Estimates, from a fitted model

For each compound: ML-estimated band gap E_g [eV]; ML-estimated volume modulus [gigapascals]; ML-estimated total thermal conductivity [W/(m K)]; ML-estimated dielectric constant
europium thioaluminate (Cccm, No. 66) 3.05 42.6 2.07 8.7
LaN₀.₉₅O₀.₀₅ 1.49 124 4.19 99
KBaIn₅O₉ 3.13 119 3.22 14.6
La₃AgGeSe₇ 1.98 56 0.74 16.0
K₁.₉₄Cs₀.₀₆LiAsO₄ 5.35 38.6 1.40 7.4
Mg₀.₂Be₀.₈ZnS₂ 4.31 84 5.3 8.0
As₂Pd₃S₈ 1.85 18.3 3.81 9.1
AlBr₅O₁₄ 4.62 24.7 2.10 7.2
Rb₂La₂Sb₂Te₉ 0.74 23.4 0.60 22.3
EuV₂InO₈ 2.99 112 3.59 11.4
HoGaO₃ 5.09 188 6.7 14.1
CaTiBaS4 2.32 35.5 1.02 14.7
DyGa3(BO3)4 6.04 179 4.66 11.7
Mg₂BN₂Br₀.₉₂Cl₀.₀₈ 4.54 66 4.54 7.2
Y₀.₈Ho₀.₂Se₂ 0.90 75 8.3 18.3
SrZnSiS4 (Ama2) 4.13 45.2 1.46 9.0